According to ML-DFT-r2SCAN, Ba2Ta4MnGeO16 (C2/m) has a zero-point energy correction of 67.9 meV atom⁻¹. According to ML-r2SCAN+U, EuSn$_3$(P$_2$O$_7$)$_2$ (#14) has a zero-point energy correction of 85 meV atom⁻¹. According to ML-DFT-r2SCAN, CaTi(PO$_4$)$_2$ (#15) has a zero-point energy correction of 91 meV atom⁻¹. According to ML-DFT-r2SCAN, Ba$_2$SiOF$_6$ (#9) has a zero-point energy correction of 56.6 meV atom⁻¹. According to ML-DFT-r2SCAN, NiGeS (#29) has a zero-point energy correction of 43.8 meV atom⁻¹. According to ML-DFT-r2SCAN, Nb$_2$CP (#194) has a zero-point energy correction of 59.6 meV atom⁻¹. At the ML-r2SCAN+rVV10 level, Hg$_3$RhSe$_4$Br (#186) shows a zero-point energy correction of 22.2 meV atom⁻¹. According to ML-DFT-r2SCAN, K$_3$TaO$_2$(CN)$_4$ (#149) has a zero-point energy correction of 84 meV atom⁻¹. At the ML-r2SCAN+U+rVV10 level, AlB$_6$Rh$_2$F$_{24}$ (#26) shows a zero-point energy correction of 86 meV atom⁻¹. At the ML-DFT-r2SCAN level, CaZrF6 (P-31c) shows a zero-point energy correction of 48.3 meV atom⁻¹. According to ML-DFT-r2SCAN, Ag$_2$Mo$_3$OSe$_6$ (#189) has a zero-point energy correction of 36.1 meV atom⁻¹. At the ML-DFT-r2SCAN level, BaLa$_2$Ru (#59) shows a zero-point energy correction of 14.5 meV atom⁻¹.